Values estimated by a neural network for possibly hypothetical materials.

[ML-r2SCAN] Ta5B6/Ga2AsP(001) contact: interfacial energy γ = 1.6 J m-2
[ML-r2SCAN+rVV10] C2/m Al2O3(100) on I-4 Cu2ZnSnS4(100) (remark: this method failed a lab check): W_sep = 0.2 J m-2